amorphous Sb24Te53Sn23 | ML-DFT-r2SCAN (remark: a learned potential made the glass) | static relative permittivity 41.8